# Surrogate-model predictions (not first-principles results)

Bi$_{3}$SbTe$_{6}$ in R3m / ML-DFT (r2SCAN) / mean electron effective mass 0.209 electron masses
Ca3(BO3)P in P63/mmc / ML-r2SCAN+rVV10 / mean electron effective mass 0.65 electron masses